Machine-learning estimates, not calculations

- zinc-blende ZnSe, Ti_i in the +2 charge state: ML-estimated r2SCAN migration barrier 1.2 eV
- HfO2 (P21/c), interstitial Fe diffusion, monoclinic, charge 0: ML-r2SCAN migration barrier 2.31 eV